In place of calculations or measurements, all entries below give a machine-learned model's estimate of what the named method would yield. Some random noise has been added.

For an interface between Ru (hcp) and SiGe(001) containing a single Se atom replacing Si (remark: an idealized interface), ML-estimated r2SCAN gives the segregation energy per atom (most stable interface position minus a position inside the semiconductor) as about -2.1 eV.
The neutral complex binding energy obtained with ML-estimated HSE06 for Li occupying one Si site and one vanadium atom in place of a host Si atom in adjacent positions in the SiGe, ordered as zinc blende (the real alloy is random) lattice is 1.5 eV.
When the Ag_i defect at the plane of contact between Fe3Si (D03) and Si(111) (remark: an idealized interface) is treated with ML-estimated r2SCAN, the interface segregation energy is about -2.2 eV.
Checked the ML-estimated r2SCAN relaxed work of separation (cost per unit area of detaching the film, with the impurity on the more favourable face) for In(101) bonded to tungsten carbide-type MoC(10-11) with B at 0.17 monolayer coverage in between (remark: not checked against measurements) and got about 1.84 J/m².
The ML-estimated HSE06 prediction for the binding energy (neutral pair relative to its separate neutral parts, positive if bound) of the first-neighbour pair formed by Se occupying one As site and the N interstitial in zinc-blende GaAs is 1.43 eV.
Q: What is the ML-estimated r2SCAN relaxed work of separation (impurity left on the energetically preferred surface) for Ir(001) bonded to Ga2O3(11-20) (corundum structure) with B at 0.91 monolayer coverage in between (remark: not checked against measurements)? A: about 1.8 J/m2.
Going by ML-estimated HSE06, the neutral-pair binding energy for substitutional Sb on the Ga site and Si at a site normally held by P in adjacent positions in the zinc-blende GaP lattice should be 2.7 eV.
